Bi3Pd4 intermetallic (C2/m), (3 1 0) slab by ML-RPBE => RPBE adsorption energy of H 0.1 eV
Y2ScInO6 (yttrium scandium indium oxide) (P21/c), point defect Va_{O} by ML-r2SCAN with HSE06 band edges (remark: further charges may be stable) => (0/+1) level relative to the valence band maximum 3.1 eV
Ba-doped Pt at 600 K by ML-r2SCAN => free energy change per solute atom on segregation from the bulk to grain boundaries -2.0 eV
BaMg2NiGa intermetallic (P4/mmm) by ML-r2SCAN => intraband plasma frequency 3.0 eV
Au(111)/Al-terminated AlB2(0001) stack by ML-r2SCAN+rVV10 (remark: this method failed a lab check) => W_sep 2.5 J/m²
BaScZn4BiS8 (P21/c) by ML-r2SCAN (remark: without LO-TO splitting) => ω_max(Γ) 375 cm^-1
ZrOCl (Pmmn), temp. 300 K by ML-r2SCAN+U+rVV10 => lattice thermal conductivity κl in the absence of isotopic disorder 10 W/(m·K)
Ti3Mn8In intermetallic (Cm), (0 1 0) slab by ML-r2SCAN => surface energy per unit area 1.8 J/m²
Al3Li6Si3IO14 (P4mm), aluminum–silicon anti-site defect pair, charge: 0 by ML-r2SCAN => site-exchange energy for two neighboring atoms 0.7 eV
MgAl2SnO6 (Pc) by ML-r2SCAN => ε(0) 12
Ag2NiF4 (silver nickel fluoride) (Cmce), (1 0 0) slab by ML-r2SCAN+U+rVV10 => E_vac − E_VBM 6.5 eV
Ca(BH4)2 (P-4n2) by ML-HSE06 => estimated Eg 6.7 eV